ML estimates (not simulated directly)

According to ML-DFT (r2SCAN), MgZn3Ti4O12 (R3) has a mh of 3.6 m_0. At the ML-r2SCAN+rVV10 level, Ba2GaCrSe5 (Cmc21) shows a mh of 1.35 m_0. According to ML-r2SCAN+rVV10, NaLiSbAsO6 (Cmc21) has a mh of 5.1 m_0. According to ML-DFT (r2SCAN), LaPaAl8C8 (P-1) has a mh of 1.05 m_0. According to ML-r2SCAN+U, MnPdSeO6 (P-31c) has a mh of 5.2 m_0. According to ML-r2SCAN+U+rVV10, NaAgMnH4 (I-4) has a mh of 2.22 m_0. According to ML-r2SCAN+rVV10, K(NH3)2Br (C2/c) has a mh of 5.4 m_0. According to ML-DFT (r2SCAN), Sr2Pd(PO4)2 (C2/m) has a mh of 5.5 m_0. At the ML-r2SCAN, without spin-orbit coupling, averaged at 300 K, over all directions level, BeSnAs2 (I-42d) shows an average effective mass of holes of 0.33 m_0. According to ML-r2SCAN+rVV10, K9Na3Ga3Cu3As8 (P21) has a mh of 2.50 m_0. At the ML-HSE06 with spin-orbit coupling where it matters, averaged at 300 K, over all directions level, AuNiMgSiTe4 (Pc) (carriers: holes) shows a ⟨mh*⟩ (HSE06) of 0.77 m_0. At the ML-r2SCAN+rVV10 level, H27C27SO6 (P-1) shows a mh of 10.2 m_0. At the ML-r2SCAN+U+rVV10 level, Hf3Fe5Se2Br14Cl18 (P21/c) shows a mh of 11.7 m_0. At the ML-r2SCAN+rVV10 level, C10H14N2O2S (P-1) shows a mh of 9.3 m_0. At the ML-DFT (r2SCAN) level, Li3GaF6 (P21/c) shows a mh of 13.1 m_0. At the ML-DFT (r2SCAN) level, ordered GaAs0.875P0.125 (F-43m) shows a mh of 0.38 m_0.